Estimates, from a fitted model

# ML-estimated band gap [eV]; ML-estimated formation enthalpy [eV per atom]; ML-estimated volume per atom [Å³]
Bi3SbSe3: 0.35 -0.26 29.7
Tl2Sn(PS3)2: 2.3 -0.42 25.1
Dy1.51Y0.49S3: 2.3 -2.36 22.4
Mn0.7Zn0.3S1.92: 1.7 -0.68 18.75
Cs4EuBi2Cl12: 2.2 -1.91 34.4
Pb5SeI2Cl6: 2.6 -0.99 29.7
SrPr4Ti4O15: 3.7 -3.58 12.37
Sr1.57Eu0.43GeSe4: 2.0 -1.50 28.0
Er2OSe2: 2.2 -2.75 20.9
Ta5Ag3SnS15: 1.0 -0.82 20.2
Li2SH4O4: 6.8 -1.45 10.25
ZrI4: 2.4 -1.01 41.2
InSiSe3: 1.8 -0.59 25.1
LaV4HO12: 2.7 -2.52 13.11
Rb0.97Cs0.03TbS2: 3.7 -2.13 27.6
Cs2Nb2S11Sn: 1.9 -0.91 27.5
LiSi3: 0.9 -0.08 17.85
KCuPtS3: 1.3 -0.64 21.4
Rb2FeGe3Te8: 0.9 -0.42 34.3
CeKHgSe3: 2.0 -1.43 29.9
La0.01Pr0.99MnO3: 1.1 -2.96 12.01
Al0.4Ga0.6As: 1.9 -0.51 22.6
Ga2MnPbS5: 2.4 -0.83 22.6
LaScTe0.25Se0.75O6: 4.4 -2.69 13.40